Surrogate-model predictions

hafnium oxide (HfO2) [Pca21, No. 29], titanium-tungsten pair (TiHf–WHf) by estimated HSE06 (remark: shallow levels aren't counted) → ε(2+/+) − E_v 3.1 eV
4H-SiC [P63mc, No. 186], silver-nitrogen pair (AgSi–NC) by ML-HSE06 (remark: shallow levels aren't counted) → ε(0/−) − E_v 1.14 eV